Properties predicted by machine learning for known or invented materials (not simulated directly):

Calculations on AlB2(0001) [P6/mmm] deposited on Ba3V2O8(0001) [R-3m] with ML-r2SCAN+rVV10 with HSE06 band edges (remark: this method failed a lab check) yield a Schottky barrier to the conduction band of 4.08 eV.

Calculations on a Li atom occupying a Zn lattice site in Sr2ZnN2 (I4/mmm) (in the growth limit that most favours this defect) with ML-r2SCAN with HSE06 band edges (remark: further charges may be stable) yield a formation energy with the Fermi level at midgap of 1.09 eV.

Calculations on Na2SnGeP2 (Pm) with ML-r2SCAN+rVV10 yield a formation energy from the elements of -0.34 eV per atom.

Calculations on non-crystalline (In2O3)0.693(ZnO)0.246(Ga2O3)0.061 with ML-r2SCAN+rVV10 (remark: a learned potential made the glass) yield an energy of formation of -1.77 eV per atom.

With ML-DFT (r2SCAN), we obtain for the (Zn_Ag + Ag_Zn) defect complex in Ag3Zn (Pm-3n) (charge: 0) a ΔE for site exchange of a nearby atom pair of 0.23 eV.

With ML-DFT (r2SCAN), we obtain for a LaIr2Ga3(201) slab (Cmcm) a work function φ of 3.85 eV.

Calculations on Cs4U2V2O13 (Pmmn) with ML-DFT (r2SCAN) (remark: without LO-TO splitting) yield a highest optical phonon frequency at Γ of 973 cm-1.

Calculations on SnGe2Si (I-42d) (at 300 kelvin) with ML-DFT (r2SCAN) yield a kL (no isotope scattering) of 34 W/(m K).

With ML-r2SCAN+rVV10, we obtain for a Ti8H32C4N2O9(11-1) slab (C2) a surface formation energy of 0.42 J m-2.

With ML-r2SCAN+rVV10, we obtain for non-crystalline Sb12Te64Se24 (remark: a learned potential made the glass) a tensile modulus of 19.0 GPa.

With ML-r2SCAN+rVV10 with HSE06 band edges, we obtain for the single-layer SnO/Cu3Au(111) interface (remark: this method failed a lab check) a Schottky barrier to the conduction band of 1.48 eV.

Calculations on La6Au2Al (Immm) with ML-DFT (r2SCAN) yield a plasma energy ħω_p of 1.80 eV.

With ML-DFT (r2SCAN), we obtain for amorphous SiO2/HfO2 with a mixed-oxide dipole layer (50% Gd, 50% Ta) (remark: a learned potential made the glass; this method failed a lab check; the HfO2 is largely crystalline) a threshold voltage shift ΔVth of -0.209 V.

Calculations on a F atom occupying an O lattice site in CsHf4ON5 (R-3m) with ML-DD-RSH-CAM (remark: further charges may be stable) yield a charge-state transition level (+1/0) referenced to the VBM of 3.21 eV.

With ML-r2SCAN and r2SCAN+rVV10, we obtain for Ba19Pa2As8S36 (P-1) a static relative permittivity of 13.2.

With an ML model of an optimally tuned hybrid with spin-orbit coupling, we obtain for Ca2Mg2NiAs3 (P6_3/mmc) an estimated band gap Eg of 0.78 eV.

Calculations on K3LaY2Se6 (C2/m) with ML-r2SCAN+rVV10 yield an elastic shear modulus of 25.2 GPa.

Calculations on a CaAg2SnS4(10-11) slab (P3_121) with ML-DFT (r2SCAN) yield a surface formation energy of 0.39 J m-2.

Calculations on the β-Al1.5In0.25Ga0.25O3/β-AlGaO3 heterojunction (substrate: β-Bi1.5Sc0.5O3(−201)) with an ML model of a dielectric-dependent hybrid with spin–orbit coupling (remark: this method failed a lab check) yield a conduction band offset (β-AlGaO3 relative to β-Al1.5In0.25Ga0.25O3) of -0.13 eV.

With ML-r2SCAN+rVV10, we obtain for monolayer SnS2 on Bi(0001) an unrelaxed work of separation W_sep of 0.32 J m-2.

With ML-hybrid DFT (HSE06), we obtain for a C6H14N2O9(100) slab (C2/c) (from the bulk band edges) a valence band maximum below the vacuum level of 7.05 eV.

Calculations on RbGa5 (Pmn2_1) with ML-DFT (PBEsol) yield an elastic shear modulus of 26.6 GPa.

With ML-RPBE, we obtain for a Zr3TaB2(111) slab (Fmm2) an energy of hydrogen adsorption with the revised Perdew–Burke–Ernzerhof (RPBE) functional of -1.03 eV.

With ML-DFT (r2SCAN), we obtain for La8TaIrPd2 (P1) an estimated band gap Eg of 0.00 eV.